A fitted model's guesses for known or invented materials (not simulated directly).

Task: estimate the ML-HSE06+SOC result for AlAs0.1875P0.8125/AlP on MgTe(001) (remark: this method failed a lab check).
Answer: valence band step from AlP to AlAs₀.₁₈₇₅P₀.₈₁₂₅ 0.1 eV

Q: What does ML-HSE06+SOC give for the interface of Ge with Si₀.₉₆₈₇₅Ge₀.₀₃₁₂₅, coherently strained to (001)-oriented GaAs (remark: this method failed a lab check)?
A: The valence band step from Si₀.₉₆₈₇₅Ge₀.₀₃₁₂₅ to Ge is 0.6 eV.

Task: estimate the ML-HSE06+SOC result for GaAs0.1875Sb0.8125/InP0.6875Sb0.3125 on InAs(001) (remark: this method failed a lab check).
Answer: valence band step from InP₀.₆₈₇₅Sb₀.₃₁₂₅ to GaAs₀.₁₈₇₅Sb₀.₈₁₂₅ 0.4 eV

Task: estimate the ML-HSE06+SOC result for the interface of In₀.₃₁₂₅Al₀.₅Ga₀.₁₈₇₅As₀.₀₆₂₅P₀.₉₃₇₅ with Ge, coherently strained to (001)-oriented GaAs₀.₅P₀.₅ (remark: this method failed a lab check).
Answer: valence band step from Ge to In₀.₃₁₂₅Al₀.₅Ga₀.₁₈₇₅As₀.₀₆₂₅P₀.₉₃₇₅ -1.4 eV

Task: estimate the ML-HSE06+SOC result for the interface of In₀.₁₈₇₅Ga₀.₈₁₂₅As₀.₅₆₂₅P₀.₄₃₇₅ with GaAs₀.₉₃₇₅Sb₀.₀₆₂₅, coherently strained to (110)-oriented GaAs (remark: this method failed a lab check).
Answer: valence band step from GaAs₀.₉₃₇₅Sb₀.₀₆₂₅ to In₀.₁₈₇₅Ga₀.₈₁₂₅As₀.₅₆₂₅P₀.₄₃₇₅ -0.3 eV

Task: estimate the ML-HSE06+SOC result for the interface of In₀.₀₆₂₅Al₀.₇₅Ga₀.₁₈₇₅N with Al₀.₁₂₅Ga₀.₈₇₅N, coherently strained to (0001)-oriented GaN (remark: this method failed a lab check).
Answer: valence band step from Al₀.₁₂₅Ga₀.₈₇₅N to In₀.₀₆₂₅Al₀.₇₅Ga₀.₁₈₇₅N -0.3 eV

Q: What does ML-HSE06+SOC give for the interface of In₀.₃₇₅Ga₀.₆₂₅As with AlAs₀.₃₁₂₅Sb₀.₆₈₇₅, coherently strained to (001)-oriented InP (remark: this method failed a lab check)?
A: The valence band step from AlAs₀.₃₁₂₅Sb₀.₆₈₇₅ to In₀.₃₇₅Ga₀.₆₂₅As is -0.1 eV.

Q: What does ML-HSE06+SOC give for the interface of Al₀.₉₃₇₅Ga₀.₀₆₂₅Sb with InAs₀.₁₂₅P₀.₈₇₅, coherently strained to (001)-oriented GaP₀.₃₁₂₅Sb₀.₆₈₇₅ (remark: this method failed a lab check)?
A: The valence band step from InAs₀.₁₂₅P₀.₈₇₅ to Al₀.₉₃₇₅Ga₀.₀₆₂₅Sb is 0.8 eV.

Q: What does ML-HSE06+SOC give for the interface of In₀.₉₃₇₅Ga₀.₀₆₂₅As with In₀.₅₆₂₅Al₀.₄₃₇₅As, coherently strained to (001)-oriented In₀.₃₇₅Al₀.₆₂₅As (remark: this method failed a lab check)?
A: The valence band step from In₀.₅₆₂₅Al₀.₄₃₇₅As to In₀.₉₃₇₅Ga₀.₀₆₂₅As is 0.4 eV.

Task: estimate the ML-HSE06+SOC result for Al0.6875Ga0.3125N/In0.25Al0.75N on ZnO(0001) (remark: this method failed a lab check).
Answer: valence band step from In₀.₂₅Al₀.₇₅N to Al₀.₆₈₇₅Ga₀.₃₁₂₅N -0.1 eV

Task: estimate the ML-HSE06+SOC result for Cd0.9375Mg0.0625S0.1875Se0.6875Te0.125/AlSb on MgSe0.25Te0.75(110) (remark: this method failed a lab check).
Answer: valence band step from AlSb to Cd₀.₉₃₇₅Mg₀.₀₆₂₅S₀.₁₈₇₅Se₀.₆₈₇₅Te₀.₁₂₅ -1.1 eV

Task: estimate the ML-HSE06+SOC result for the interface of InAs₀.₈₁₂₅P₀.₁₈₇₅ with Zn₀.₃₇₅Mg₀.₆₂₅Se, coherently strained to (001)-oriented Al₀.₄₃₇₅Ga₀.₅₆₂₅Sb (remark: this method failed a lab check).
Answer: valence band step from Zn₀.₃₇₅Mg₀.₆₂₅Se to InAs₀.₈₁₂₅P₀.₁₈₇₅ 1.1 eV